Neural-network predictions for possibly hypothetical materials (not simulated directly)

With ML-r²SCAN+rVV10, we obtain for a Co(0001) coating on Ti-terminated Ti₂AlC(0001) (211 MAX type) (remark: this method failed a lab check) a work of interfacial separation per unit area of 5.10 J/m^2.
Calculations on a CuAu(101) coating on Ta₂C(01−11) (anti-CdI2 type) with ML-r²SCAN+rVV10 (remark: this method failed a lab check) yield a work of interfacial separation per unit area of 3.10 J/m^2.